Rough figures, taken from calculations and perturbed at random.

Property: binding energy (positive if they attract) (Fermi level at the conduction band's bottom); system: a C–Te defect pair (C_As–Te_As) in gallium arsenide; approximate DFT-HSE06 value: about 0.2 eV.
Within the approximate DFT-r2SCAN approximation, the binding energy (positive if they attract) (P_S(-1) + v_S(-2) → P_S–v_S(-3)) for a P–vacancy defect pair (P_S–V_S) in 2H-molybdenum disulfide (P6_3/mmc) (remark: P_S–v_S(-3) has its parts in two layers) takes the value 0.22 eV.
The table lists the approximate PBE0 binding energy (positive if they attract) (H_i(-1) + H_i(+1) → H_i–H_i(0)) for interstitial H next to interstitial H in wurtzite BeO (P63mc) as about 2.45 eV.
The binding energy (positive if they attract) (N_O(0) + Y_Ge(0) → N_O–Y_Ge(0)) for a N–Y defect pair (N_O–Y_Ge) in alpha-quartz germanium dioxide (remark: N_O–Y_Ge can rearrange into a lower defect; Y_Ge can rearrange into a lower defect), according to approximate DFT-HSE06, is about 0.91 eV.
Modelling Be on B's site next to Si on B's site in cubic BAs (F-43m) with approximate DFT-HSE06, one finds that the binding energy (positive if they attract) (Be_B(-1) + Si_B(+1) → Be_B–Si_B(0)) is about 0.62 eV.
The short answer is that the approximate DFT-HSE06 binding energy (positive if they attract) (Fermi level at the conduction band's bottom) for interstitial H next to interstitial N in wurtzite GaN (P63mc) is 2.18 eV.
Method: approximate DFT-r2SCAN; property: binding energy (positive if they attract) (La_Al(0) + O_i(+1) → La_Al–O_i(+1)); structure: La on Al's site next to interstitial O in alpha-Al2O3 (R-3c); value: 1.09 eV.
Entry for a Zr–F defect pair (Zr_Hf–F_i) in monoclinic hafnium oxide (P2_1/c) (remark: Zr_Hf–F_i can rearrange into a lower defect; F_i can rearrange into a lower defect): approximate DFT-HSE06 binding energy (positive if they attract) (Fermi level at mid-gap) = 0.3 eV.
Based on approximate DFT-HSE06, the binding energy (positive if they attract) (Fermi level at the conduction band's bottom) for Si on Ge's site next to interstitial Li in diamond-cubic Ge (Fd-3m) is estimated at -0.39 eV.
In this work, the binding energy (positive if they attract) (Fermi level at mid-gap) for Li on Al's site next to Zn on Al's site in wurtzite AlN (P63mc) at the approximate DFT-HSE06 level is about -0.8 eV.
The approximate PBE0 functional places the binding energy (positive if they attract) (v_Ge(0) + H_i(+1) → v_Ge–H_i(+1)) for a vacancy–H defect pair (V_Ge–H_i) in alpha-quartz germanium dioxide (remark: v_Ge–H_i(+1) can rearrange into a lower defect; v_Ge–H_i can rearrange into a lower defect; v_Ge can rearrange into a lower defect) at 1.7 eV.
In the case of a Zr–Li defect pair (Zr_Hf–Li_i) in baddeleyite-type hafnium oxide (remark: some electrons of Zr_Hf–Li_i(-1) may be the host's own; some electrons of Li_i(-1) may be the host's own), the binding energy (positive if they attract) (Zr_Hf(0) + Li_i(-1) → Zr_Hf–Li_i(-1)) from approximate PBE0 is 0.40 eV.
The approximate DFT-HSE06 binding energy (positive if they attract) (C_Al(-3) + Ti_Al(-1) → C_Al–Ti_Al(-4)) for C on Al's site next to Ti on Al's site in α-Al2O3 (R-3c) (remark: C_Al–Ti_Al(-4) has rearranged away from the named sites; the host may rearrange around C_Al–Ti_Al(-4); the host may rearrange around C_Al(-3)) is about 1.1 eV.
Next is an indium–phosphorus divacancy (V_In–V_P) in indium phosphide (remark: v_In(0) can rearrange into a lower defect; the host may rearrange around v_In(0); v_In can rearrange into a lower defect), where approximate DFT-r2SCAN puts the binding energy (positive if they attract) (v_In(0) + v_P(+1) → v_In–v_P(+1)) at 2.0 eV.
Q: What is the approximate DFT-r2SCAN binding energy (positive if they attract) (Al_Si(-1) + H_i(-1) → Al_Si–H_i(-2)) for an Al–H defect pair (Al_Si–H_i) in hafnium silicate (I4_1/amd)? A: about -0.08 eV.
